Within an ML model of the study of a defect (r2SCAN, against HSE06's band edges, with one trapped carrier's self-interaction removed), Mg on Al's site in AlN (Fm-3m) (remark: further charges may be stable) is found to have a defect formation energy E_f (EF at midgap, most favorable chemical potentials) of -1.06 eV. P on Te's site in Mg2CdBe2Te5 (Cc) was studied in an ML model of the study of a defect (r2SCAN+rVV10, against HSE06's band edges, with one trapped carrier's self-interaction removed) (remark: further charges may be stable), where its defect formation energy E_f (EF at midgap, most favorable chemical potentials) equals 0.28 eV.